Properties predicted by machine learning for possibly hypothetical materials.

ML-r2SCAN+rVV10 gives orthorhombic Rb₂PtS₂ (Immm, no. 71) (at 300 K) a lattice thermal diffusivity of 2.7 mm²/s.